# Neural-network predictions (not first-principles results)

Calculations on Ba4MnAs4PdO16 (space group Cc) (at 300 K) with ML-r2SCAN yield a phonon thermal diffusivity Dph of 0.57 mm²/s.
Calculations on BaThS₄ (space group P2₁) (T = 300 K) with ML-r2SCAN+rVV10 yield a phonon thermal diffusivity Dph of 1.42 mm²/s.
Calculations on As₂S₂ (space group Immm) (T = 300 K) with ML-r2SCAN+rVV10 yield a phonon thermal diffusivity Dph of 1.47 mm²/s.
Calculations on Ag₃Sr₂C₆O₆N₆F (space group P6₃/m) (T = 300 K) with ML-r2SCAN yield a phonon thermal diffusivity Dph of 0.50 mm²/s.
Calculations on AuAl₅S₈ (space group P4̄2m) (T = 300 K) with ML-r2SCAN+rVV10 yield a phonon thermal diffusivity Dph of 1.41 mm²/s.
Calculations on Sr₁₂In₄Cu₃O₂₁ (space group Cmcm) (T = 300 K) with ML-r2SCAN yield a phonon thermal diffusivity Dph of 1.11 mm²/s.
Calculations on Li₆TaIn₄CuPO₁₅ (space group P1̄) (T = 300 K) with ML-r2SCAN yield a phonon thermal diffusivity Dph of 1.13 mm²/s.
With ML-r2SCAN, we obtain for La2SrN3 (space group P-1) (at 300 K) a phonon thermal diffusivity Dph of 1.17 mm²/s.
With ML-r2SCAN+U, we obtain for Lu2Mn2O7 (space group Fd-3m) (at 300 K) a phonon thermal diffusivity Dph of 1.47 mm²/s.
Calculations on Ag₂HgGeS₄ (space group P2₁/c) (T = 300 K) with ML-r2SCAN yield a phonon thermal diffusivity Dph of 0.280 mm²/s.
With ML-r2SCAN, we obtain for HgAu₂F₈ (space group P2₁/c) (T = 300 K) a phonon thermal diffusivity Dph of 0.380 mm²/s.
With ML-r2SCAN+rVV10, we obtain for Na₄LiPa₃Sn₂Hg₂Se₁₀ (space group R3̄m) (T = 300 K) a phonon thermal diffusivity Dph of 0.54 mm²/s.